Rough figures, taken from calculations and perturbed at random.

Here the (+1/+4) level relative to the valence band maximum for Ti_{Al}–C_{N} in wurtzite AlN (remark: C_N–Ti_Al(+4) may not be converged) is given by approximate HSE06 as about -0.5 eV.
Approximate r²SCAN | Si_{C}–F_{C} in 4H-SiC | lowest calculated energy vs. the NN pair (charge +3, separation 4.35 Å) | about 0.59 eV
The approximate r²SCAN segregation energy relative to bulk germanium for the Ge/Si0.25Ge0.75(001) heterojunction with an interfacial Ge or Si atom replaced by C (areal density 0.79 × 10¹⁴ cm⁻²) (remark: the alloy is an ordered stand-in) is -0.06 eV.
According to approximate HSE06 + SOC, the segregation energy with respect to a bulk site for Sn for Ge in plane 1 (site 3, with 1 Ti, 2 Ge and 1 Si as neighbours) at a contact of amorphous Ti0.33(Si,Ge)0.67 on Si0.5Ge0.5, sample 2 equals -0.3 eV.
If you need the valence band lineup (CaSnO3 measured from SiO2) for the ilmenite-type CaSnO3(0001)/SiO2(101) [P4_12_12] interface, approximate r2SCAN+rVV10 with HSE06 band edges gives about 3.24 eV.
The binding energy (positive if bound) for neutral pair from neutral constituents that approximate HSE06 assigns to S on Si's site next to Sb on Si's site in diamond cubic Si (Fd-3m) is 1.22 eV.
For C_{i}–Sc_{Si} in 4H-SiC (remark: Sc_Si–C_i(+3) can rearrange into a lower defect; Sc_Si–C_i(+3) may not be converged), the metastable (+2/+3) level's depth below the conduction band minimum expected from approximate HSE06 is 2.8 eV.
We consider the BAs(111)B/BaZnOS(110) interface, for which the approximate r2SCAN+rVV10 with HSE06 band edges valence band lineup (BAs measured from BaZnOS) is about 1.5 eV.
With the approximate r²SCAN functional, the 3D migration energy barrier Em for interstitial Br diffusion in zinc blende AlAs (No. 216, q=+1) works out to about 1.9 eV.
With approximate r²SCAN, the (+2/+3) level relative to the valence band maximum for Ti_{Mg}–Al_{Mg} in B1 MgO is about 2.43 eV.
With the approximate HSE06 functional, the binding energy (positive if bound) for neutral pair from neutral constituents for Mg_{Al}–Cl_{O} in α-Al2O3 (No. 167) works out to about 8.0 eV.
For C on N's site next to P on Si's site in beta-Si3N4 (P63/m), the binding energy (positive if bound) for C_{N}[0] + P_{Si}[+1] → (C_{N}-P_{Si})[+1] at the approximate PBE0 level of theory is about 0.94 eV.
The approximate HSE06 metastable (-3/-2) level's depth below the conduction band minimum for Si_{Hf}–Al_{Hf} in monoclinic HfO2 (remark: some electrons of Al_Hf–Si_Hf(-3) may be the host's own) is 0.8 eV.
If you need the E(Si site, interior of Si) − E(main interface site) for S in place of Ge or Si at the interface of Si0.5Ge0.5 on Si(111) (1.95×10¹⁴ per cm²) (remark: the alloy is an ordered stand-in), approximate r²SCAN gives about 0.0 eV.
Within approximate dielectric-dependent hybrid + SOC, the conduction band lineup (β-Al0.25In0.25Ga1.5O3 measured from β-Al0.75Ga1.25O3) for β-(Al0.375Ga0.625)2O3/β-Al0.25In0.25Ga1.5O3 grown on β-Ga2O3(001) comes to about -0.92 eV.
The approximate r2SCAN+rVV10 with HSE06 band edges value of the conduction band lineup (ZrSe2 measured from PtSTe) for ZrSe2 on PtSTe (remark: unreliable, as it has next to no gap) is -0.93 eV.
The value we adopt for the approximate r²SCAN metastable (+1/+2) level relative to the valence band maximum of F_{i}–C_{i} in 4H-SiC (remark: the host may rearrange around C_i–F_i(+1)) is about -0.1 eV.
